We used a machine-learned model to estimate what the named method would give for every value below; these are not calculations or measurements. Some random noise has been added.

The value we adopt for the surrogate r2SCAN segregation energy (negative when the best interface site is more stable than a site inside the semiconductor) of interstitial N at the plane of contact between Pd2Ga and Si(110) (remark: an idealized interface) is -1.3 eV.
Within the surrogate r2SCAN approximation, the work of separation for the CuPd(110)/LaAlO3(10-14) (rhombohedral perovskite structure) junction incorporating 7.4e14 atoms/cm² of H (remark: not checked against measurements) takes the value about 0.8 J/m2.
The entry for the Be3V cluster in Ge after capturing one Al atom in an interstitial position records the surrogate HSE06 interstitial detachment energy (cost of moving the added interstitial far from the cluster, all species neutral) as 3.40 eV.
The short answer is that the surrogate r2SCAN+rVV10 work of separation after relaxation for Ga(010) in contact with molybdenum disilicide-type WSi2(101) across an interface containing S at 7.4 atoms per nm² (remark: this method has passed no lab check, and failed one on pairs that react) is 0.9 J/m².
Evaluating the relaxed separation work for the interface between V(110) and NiSi2(110) (fluorite structure) containing 9.8 atoms/nm² of B (remark: not checked against measurements) with surrogate r2SCAN gives about 3.2 J/m².
The surrogate HSE06 prediction for the binding energy (energy released when two neutral defects form a neutral pair) of Ru at a site normally held by Si immediately neighbouring an extra Al atom between lattice sites in SiGe, ordered as zinc blende (the real alloy is random) is 2.3 eV.
In surrogate HSE06, the neutral binding energy (referenced to the two isolated neutral defects, positive if pairing is favoured) associated with substitutional Al next to the Ta-on-Ge substitution in germanium is about 0.3 eV.
In surrogate r2SCAN+rVV10, the work of separation (relaxed, with the impurity staying on whichever surface gives the lower energy) associated with Ce(111) on Sr-ended orthorhombic perovskite-type SrHfO3(101) with Mg impurities at 3.8e14 cm⁻² trapped beneath the film (remark: this method failed a lab check: a work of adhesion's change between two substrates) is 1.5 J/m².
Here the interface segregation energy for a single Bi atom replacing Si at the buried interface of Pt3In-covered Si(110) (remark: an idealized interface) is given by surrogate r2SCAN as -1.4 eV.
The surrogate HSE06 value of the total cluster binding energy for a vacant site bordered by one Sn and one Mg in substitutional positions in germanium (remark: all defects neutral) is 2.58 eV.
For the binding energy (neutral pair relative to its separate neutral parts, positive if bound) of a pair of adjacent defects in orthorhombic Si2N2O comprising one Ag atom in an interstitial position and Hf on the Si sublattice, surrogate HSE06 yields about 0.91 eV.
The surrogate HSE06 pair binding energy for Nb on the C sublattice directly beside a single vanadium interstitial in diamond (remark: all defects neutral) is about 2.3 eV.
